Machine-learning estimates, not calculations

estimated HSE gives a defect pair of substitutional Mg on the Hf site and substitutional W on the Hf site in o-HfO2 in No. 29 (remark: shallow levels aren't counted) a (3-/5-) charge transition level above the VBM of 5.45 eV. ML-predicted HSE predicts that a defect pair of a Cu interstitial defect and interstitial Si in Si has a pairing energy (isolated defects minus complex) for Fermi level at the valence band maximum of -0.34 eV. ML-estimated HSE predicts that a defect pair of substitutional Cl on the O site and a Li interstitial defect in rutile TiO2 in No. 136 has a pairing energy (isolated defects minus complex) for neutral pair from neutral constituents of -0.01 eV. ML-estimated HSE gives a defect pair of substitutional Al on the Ga site and a Fe interstitial defect in GaN (remark: shallow levels aren't counted) a (+/0) charge transition level above the VBM of 2.65 eV. ML-HSE gives Hf on Si's site next to interstitial C in alpha-quartz SiO2 in P3221 a pairing energy (isolated defects minus complex) for (Hf_{Si}–C_{i}) (q = 0) from Hf_{Si} (q = 0) + C_{i} (q = 0) of 0.7 eV. ML-estimated HSE gives a defect pair of substitutional B on the Si site and substitutional Mg on the Si site in 4H-SiC in No. 186 a pairing energy (isolated defects minus complex) for (B_{Si}–Mg_{Si}) (q = 0) from B_{Si} (q = -1) + Mg_{Si} (q = +1) of 0.87 eV. ML-estimated HSE predicts that a defect pair of substitutional N on the O site and a Li interstitial defect in theta-Al2O3 (remark: shallow levels aren't counted) has a (2+/+) charge transition level above the VBM of 0.72 eV. ML-HSE gives a defect pair of substitutional Sn on the Zr site and a Zr vacancy in m-ZrO2 a pairing energy (isolated defects minus complex) for (Sn_{Zr}–V_{Zr}) (q = -2) from Sn_{Zr} (q = 0) + V_{Zr} (q = -2) of 0.32 eV.